Machine-learning estimates, not calculations

Task: estimate the ML-estimated r²SCAN+rVV10 result for orthorhombic PtSi(011) grown on orthorhombic HfSi2(001).
Answer: ideal work of separation (W_sep) 2.15 J/m²

Task: estimate the ML-estimated r²SCAN+rVV10 result for tetragonal Mo3B2(100) grown on trigonal BaZnO2(01-12) (remark: this method failed a lab check: work of separation).
Answer: ideal work of separation (W_sep) 2.45 J/m²

Q: What does ML-estimated r²SCAN+rVV10 give for I4/mcm TlInSe2(211) on R-3m RbSmO2(10-14)?
A: The ideal work of separation (W_sep) is 0.65 J/m².

Q: What does ML-estimated r²SCAN+rVV10 give for cubic LaMg2(100) grown on monoclinic Ni3Sn4(001)?
A: The ideal work of separation (W_sep) is 2.1 J/m².